Machine-learning estimates, not calculations

wurtzite zinc oxide, diffusion of the In_{Zn}-Va_{Zn} complex, singly negative / surrogate HSE06 / migration barrier: 1.27 eV